{"formula": "N2H10In2Ga2P4O18", "sg": "P-1", "xc": "ML-DFT (r2SCAN)", "total integrated IR intensity [km/mol]": 16838}
{"formula": "Y3Se2Si4", "sg": "C2/m", "xc": "ML-DFT (r2SCAN)", "elastic tensor component C13 [GPa]": 46}
{"formula": "BaCaAuAl intermetallic", "sg": "Amm2", "xc": "ML-DFT (r2SCAN)", "ρλ product along the best axis [×10⁻¹⁶ Ω m²]": 13}
{"formula": "Y3AgGa12", "sg": "P4/mmm", "xc": "ML-DFT (r2SCAN)", "volume-specific absorption cross-section σ_abs/V of a small sphere in H₂O (700–1350 nm) [μm²/μm³]": 2.5}